Machine-learning estimates for materials that may not exist (not first-principles results).

Within ML-DFT-r2SCAN, RuZn₃ in contact with BP(001) is found to have an interfacial energy per unit area (γ_int) of 1.1 J m-2.
Within ML-PBEsol+U, Li4IrO5 (P-1) is found to have an electronic dielectric constant of 7.0.
Sr2MoTeO8 (I-4) was studied in ML-DD-RSH-CAM with spin-orbit coupling, where its estimated energy gap equals 6.5 eV.
FeCl₂ in bilayer form was studied in ML-r²SCAN+rVV10 (remark: this method failed a lab check), where its work of separation equals 0.21 J m-2.
AlSiAs₃ (P-31m) was studied in ML-DFT-r2SCAN, where its m_h* equals 0.4 m_e.
Within ML-r²SCAN+rVV10, RuAl(110)/BeAl₂O₄(100) (remark: this method failed a lab check) is found to have a work of separation of 1.7 J m-2.
Within ML-DFT-r2SCAN, Zr₃Tc deposited on a-ZrO₂ (remark: a learned potential made the glass) is found to have an unrelaxed work of separation of 3.9 J m-2.
A single Te ↔ Sn site swap in tin ditelluride (P-3m1) (charge: 0) was studied in ML-r²SCAN+rVV10, where its formation energy of a close antisite pair equals 1.4 eV.
Within ML-DFT-r2SCAN, the (01-12) facet of Pa₂SiS (R-3m) is found to have a γ_surf of 1.3 J m-2.
Within ML-DFT-r2SCAN, ScHfV3C5 (Pmn21) is found to have a bulk modulus B of 248 GPa.
the TiN(100)–PdSe₂ monolayer interface was studied in ML-r²SCAN+rVV10, where its unrelaxed work of separation W_sep equals 1.4 J m-2.
the GaAs–GaAsSb (56.25% Sb) heterointerface on AlP₀.₆₈₇₅Sb₀.₃₁₂₅(001) was studied in ML-HSE06 with spin–orbit coupling (remark: this method failed a lab check), where its conduction-band edge of GaAs₀.₄₃₇₅Sb₀.₅₆₂₅ above that of GaAs equals 0.2 eV.
Within ML-r²SCAN+U, BaMgPd₂F₈ (P2/m) is found to have a shear modulus μ of 20 GPa.
The (10-1) facet of copper tantalum selenide (P2/c) (from the bulk band edges) was studied in ML-r²SCAN+rVV10, where its E_vac − E_VBM equals 4.9 eV.
Within ML-DFT-r2SCAN, the (10-11) facet of Nb₅AsGe₃ (P6₃/mcm) is found to have an E_vac − E_F of 4.1 eV.
Within ML-r²SCAN, quasi-harmonic to first order, Zn₄Ta₂O₉ (C2/c) is found to have a mean linear thermal expansion coefficient at 300 K from r2SCAN of 6 ppm/°C.